AcLa₄Bi₃B₈O₂₄ (No. 6), at 300 K; ML-r2SCAN meta-GGA; phonon frequency below which 90% of the heat is carried 241 cm-1